Output of a DFT surrogate for known or invented materials (not calculations).

[ML-DFT (r2SCAN)] Sc2O2Se (P-3m1, No. 164), absolute temperature 300 K: mode-heat-capacity-weighted average anharmonic linewidth as a percentage of frequency = 1.32
[ML-DFT (r2SCAN)] Mo2PdO7 (P21/c, No. 14), absolute temperature 300 K: mode-heat-capacity-weighted average anharmonic linewidth as a percentage of frequency = 2.32
[ML-r2SCAN+rVV10] CsSb2I7 (Fmm2, No. 42), absolute temperature 300 K: mode-heat-capacity-weighted average anharmonic linewidth as a percentage of frequency = 7.44
[ML-r2SCAN+U] V2SrF6 (P-31m, No. 162), absolute temperature 300 K: mode-heat-capacity-weighted average anharmonic linewidth as a percentage of frequency = 2.36
[ML-DFT (r2SCAN)] palladium(IV) fluoride (Fdd2, No. 43), absolute temperature 300 K: mode-heat-capacity-weighted average anharmonic linewidth as a percentage of frequency = 2.37
[ML-DFT (r2SCAN)] Cu2Ca2Sr3As4 (P-3m1, No. 164), absolute temperature 300 K: mode-heat-capacity-weighted average anharmonic linewidth as a percentage of frequency = 1.50
[ML-DFT (r2SCAN)] TiAlYO5 (Pbam, No. 55), absolute temperature 300 K: mode-heat-capacity-weighted average anharmonic linewidth as a percentage of frequency = 1.78
[ML-DFT (r2SCAN)] calcium sulphate (Cm, No. 8), absolute temperature 300 K: mode-heat-capacity-weighted average anharmonic linewidth as a percentage of frequency = 3.79
[ML-DFT (r2SCAN)] distrontium magnesium disilicate (C2/c, No. 15), absolute temperature 300 K: mode-heat-capacity-weighted average anharmonic linewidth as a percentage of frequency = 2.24
[ML-r2SCAN+U] FeIn2MnO8 (Cm, No. 8), absolute temperature 300 K: mode-heat-capacity-weighted average anharmonic linewidth as a percentage of frequency = 2.68
[ML-r2SCAN+U] Rb2MgNi2Pt2O8 (P-1), at 300 K: mode-heat-capacity-weighted average anharmonic linewidth as a percentage of frequency = 1.35
[ML-r2SCAN+U] SrCa2Nb4NiO14 (P21/m), at 300 K: mode-heat-capacity-weighted average anharmonic linewidth as a percentage of frequency = 3.46
[ML-r2SCAN+rVV10] In2ZnTe3S (P1, No. 1), absolute temperature 300 K: mode-heat-capacity-weighted average anharmonic linewidth as a percentage of frequency = 1.24
[ML-DFT (r2SCAN)] Y9Ag6Ge3Bi5Se27 (C2/c, No. 15), absolute temperature 300 K: mode-heat-capacity-weighted average anharmonic linewidth as a percentage of frequency = 5.53
[ML-DFT (r2SCAN)] SnZr3Ba4O12 (P-1, No. 2), absolute temperature 300 K: mode-heat-capacity-weighted average anharmonic linewidth as a percentage of frequency = 2.45
[ML-DFT (r2SCAN)] BaZr(BO3)2 (R-3), at 300 K: mode-heat-capacity-weighted average anharmonic linewidth as a percentage of frequency = 4.48